# Predictions of a model fitted to DFT for possibly hypothetical materials (not simulated directly)

| Crystal | Symmetry | System | Functional | Remark | Result |
|---|---|---|---|---|---|
| Ti4In2CN | #164 | (10-14) slab | ML-DFT (r2SCAN) | - | surface energy 1.82 J/m2 |
| zirconium | #194 | isolated La solute atom | ML-DFT (r2SCAN) | - | heat of solution from its element 0.73 eV |
| Sn30S27As22Se21 glass | - | - | ML-r²SCAN+rVV10 | a learned potential made the glass | Young's modulus 24.4 GPa |
| Ir(001) on YF3(001) (β-YF3 structure) | - | - | ML-r²SCAN+rVV10 with HSE06 band edges | - | electron barrier 4.98 eV |
| La0.52Y0.41Sr0.07O0.67N0.53 glass | - | - | ML-r²SCAN with HSE06's shift | a learned potential made the glass; this method failed a lab check | predicted Tauc gap 2.73 eV |
| Sc7GeSe5 | #63 | (170) slab | ML-DFT (r2SCAN) | - | surface energy 0.84 J/m2 |
| Ti6O(10-11)/Hg3S2Cl2(100) contact | - | - | ML-r²SCAN+rVV10 with HSE06 band edges | this method failed a lab check | electron barrier 0.54 eV |
| Te3GeO | #63 | one germanium and one tellurium atom with their lattice sites swapped, charge: 0 | ML-DFT (r2SCAN) | - | energy to exchange two nearby atoms 1.30 eV |
| junction between In0.1875Al0.125Ga0.6875As and Al0.5Ga0.5As0.625Sb0.375 (substrate: In0.5625Al0.4375As(001)) | - | - | ML-HSE06 with spin–orbit coupling | this method failed a lab check | hole barrier from the first layer into the second -0.06 eV |
| Tl3GaO6 | #36 | substitutional Co impurity at the Tl site, defect formation energy minimized over growth conditions | ML-r²SCAN with HSE06 band edges | further charges may be stable | formation energy with Fermi level in mid gap 0.43 eV |
| TaW2 | P4/mmm | W migration by the interstitial mechanism, path: the easiest | ML-r²SCAN on a learned potential's paths | - | migration barrier 0.35 eV |
| Sc10Al8InGe | #123 | - | ML-r²SCAN, quasi-harmonic to first order | - | mean linear thermal expansion at 300 K by r2SCAN 12.3 10⁻⁶/K |
| Se71Ge23Si6 glass | - | - | ML-r²SCAN+D3 | a learned potential made the glass | predicted gap without tail states 1.80 eV |
| Fr3ZnPdCl8F9 | #5 | - | ML-DFT (r2SCAN) | - | hole mass 7.7 m_e |
| SrAl2Ge2O8 | #15 | Al antisite on the Ge site, defect formation energy minimized over growth conditions | ML-r²SCAN with HSE06 band edges | further charges may be stable | formation energy with Fermi level in mid gap 0.85 eV |
| PtSn(10-10)/N(110) (Fd-3m) contact | - | - | ML-r²SCAN+rVV10 with HSE06 band edges | this method failed a lab check | electron barrier 3.34 eV |
| ScGa3/AlGaN2(0001) contact | - | - | ML-DFT (r2SCAN) | - | interface energy 0.52 J/m² |
| crystalline HfZrN2 gate on a-ZrO2 | - | - | ML-DFT (r2SCAN) | a learned potential made the glass | unrelaxed work of separation 2.41 J/m² |
| lithium azide | #12 | - | ML-DFT (r2SCAN) | - | electron effective mass 1.32 m_e |
| V3Bi gate on a-HfO2 | - | - | ML-DFT (r2SCAN) | a learned potential made the glass; this method failed a lab check | effective work function 3.96 eV |
| PtPb4/c-BN(110) contact | - | - | ML-r²SCAN with HSE06 band edges | this method failed a lab check | electron barrier 2.06 eV |
| Cd3BeTe4 | #162 | - | ML-r²SCAN+rVV10 | - | bulk modulus 42.9 GPa |
| Sc5TiPd6 | #71 | (103) slab | ML-DFT (r2SCAN) | - | surface energy 1.37 J/m2 |
| Ca2Ta4AgTe5O28 | #33 | - | ML-DFT (r2SCAN) | - | hole mass 7.0 m_e |